Estimated by a model fitted to DFT

Calculations on WTe2(001) on ScPt(110) with ML-predicted r2SCAN+rVV10 yield an ideal work of separation of 1.15 J m⁻².

Calculations on P63/mmc Ru(0001) on R-3 ZnPdF6(0001) with ML-predicted r2SCAN+rVV10 (remark: this method failed a lab check: work of separation) yield an ideal work of separation of 2.97 J m⁻².

With ML-predicted r2SCAN+rVV10, we obtain for I4/mcm Ni2B(110) on Fm-3m Cu(110) an ideal work of separation of 4.08 J m⁻².

With ML-predicted r2SCAN+rVV10, we obtain for HfSe3(001) on B6O(0001) an ideal work of separation of 1.16 J m⁻².

Calculations on In(110) on TiW(100) [bcc (100)] with ML-predicted r2SCAN+rVV10 yield an ideal work of separation of 2.99 J m⁻².

Calculations on Fm-3m NiSi2(111) on Fm-3m HfC(100) with ML-predicted r2SCAN+rVV10 yield an ideal work of separation of 2.44 J m⁻².

With ML-predicted r2SCAN+rVV10, we obtain for Pmn21 Cu2ZnSiS4(010) on Pmn21 Cu3PSe4(010) an ideal work of separation of 0.76 J m⁻².

Calculations on TaIr3(111) on FeNi3(111) with ML-predicted r2SCAN+rVV10 yield an ideal work of separation of 4.66 J m⁻².